compound, method, remark, ideal work of separation [J/m^2]
P63mc CdSe(10-10) on P63mc AlN(0001)A, ML-r²SCAN+rVV10, this method failed a lab check, 1.58
"film of Ag(100) on SnO2(101), fit 2", ML-r²SCAN+rVV10, this method failed a lab check, 1.39